{"formula": "InAsS4", "sg": "P-42c", "xc": "ML-r2SCAN+rVV10", "ab-plane hole mass [m_e]": 1.55}
{"formula": "BaIn12O19", "sg": "P63/mmc", "xc": "ML-r2SCAN+U", "ab-plane hole mass [m_e]": 3.4}
{"formula": "AlAsSe4", "sg": "I-4", "xc": "ML-r2SCAN+rVV10", "ab-plane hole mass [m_e]": 0.93}
{"formula": "NpHSe2", "sg": "R3m", "xc": "ML-r2SCAN+rVV10", "ab-plane hole mass [m_e]": 3.11}
{"formula": "Sr3Se2S", "sg": "P-3m1", "xc": "ML-r2SCAN+rVV10", "ab-plane hole mass [m_e]": 0.75}
{"formula": "Cs4MnSn2SeBr12", "sg": "P-31m", "xc": "ML-r2SCAN+U+rVV10", "ab-plane hole mass [m_e]": 1.45}
{"formula": "In3CuI4", "sg": "I-42m", "xc": "ML-r2SCAN+rVV10", "ab-plane hole mass [m_e]": 0.70}
{"formula": "lithium metavanadate", "sg": "P4mm", "xc": "ML-r²SCAN", "ab-plane hole mass [m_e]": 2.32}
{"formula": "La(ClO4)3", "sg": "P63/m", "xc": "ML-r²SCAN", "ab-plane hole mass [m_e]": 31}
{"formula": "AgPb2F6", "sg": "P42/mnm", "xc": "ML-r²SCAN", "ab-plane hole mass [m_e]": 5.5}
{"formula": "Pr2ZnO4", "sg": "I4/mmm", "xc": "ML-r²SCAN", "ab-plane hole mass [m_e]": 0.63}
{"formula": "NaVWO6", "sg": "P-31c", "xc": "ML-r²SCAN", "ab-plane hole mass [m_e]": 3.5}